These calculated values have been blurred a little, so none is exact

According to approximate HSE06, a complex of a Ge_Si substitution and a titanium atom occupying a silicon site in β-Si3N4 has a binding energy with pair and constituents neutral of 0.4 eV.
According to approximate HSE06, a Mg_Si substitution beside substitutional fluorine on the oxygen sublattice in alpha-quartz SiO2 (remark: the host may rearrange around F_O(0); the host may rearrange around Mg_Si(0)) has a neutral complex dissociation energy of 6.01 eV.
According to approximate HSE06, substitutional In on the Ge site immediately neighbouring the N-on-Ge substitution in diamond-cubic Ge has a neutral binding energy of 1.91 eV.
At the approximate HSE06 level, interstitial H adjacent to Zr occupying one Hf site in polar orthorhombic HfO2 shows a binding energy of the +1 complex of 0.29 eV.
According to approximate HSE06, one Zr atom in place of a host Y atom and Si at a site normally held by Y on neighbouring sites in cubic Y2O3 has a binding energy with the Fermi level at the host's own trapped hole's level of -0.33 eV.
According to approximate HSE06, a complex of Si replacing a Hf atom and Sr on the Hf site in Hf0.5Zr0.5O2 in hafnia's polar orthorhombic form, with Hf and Zr in alternate (001) planes (remark: the host may rearrange around Si_Hf–Sr_Hf(0)) has a neutral-state association energy of 1.69 eV.
According to approximate HSE06, the C_As substitutional defect as a nearest neighbour of Si at a site normally held by In in CuAu-I ordered InGaAs2 (an ordered alloy) (remark: C_As–Si_In(0) can rearrange into a lower defect) has a complex binding energy with E_F at mid-gap of 0.42 eV.
According to approximate HSE06, the Ag_Zn-V_O complex in wurtzite ZnO (space group P63mc) has a binding energy of the neutral pair of 1.93 eV.
At the approximate HSE06 level, the nearest-neighbour pair of N at a site normally held by O and a single Cu interstitial in α-Al2O3 (space group R-3c) shows an association energy for N_O(0) + Cu_i(+2) → N_O–Cu_i(+2) of 0.88 eV.
According to approximate HSE06, the 1NN complex of a vacancy on the O sublattice with P on the Si sublattice in zircon, ZrSiO4 has a binding energy associated with P_Si(+1) + v_O(-1) → P_Si–v_O(0) of 1.41 eV.
According to approximate HSE06, the O interstitial paired with the Pt-on-Si substitution at nearest-neighbour distance in silicon has a binding energy (positive if they attract) (Pt_Si(-1) + O_i(0) → Pt_Si–O_i(-1)) of 1.09 eV.
According to approximate HSE06, the C_O-Ga_Zr complex in baddeleyite (ZrO2) has a binding energy for C_O(-2) + Ga_Zr(-1) → C_O–Ga_Zr(-3) of 0.4 eV.